Machine-learning estimates, not calculations

Crystal & Method & Remark & Work of separation [J/m²] \\
\hline
Pb(100) [Fm$\bar{3}$m] on top of La$_2$O$_3$(0001) [P$\bar{3}$m1] & surrogate r2SCAN+rVV10 & this method failed a lab check: work of separation & 0.44 \\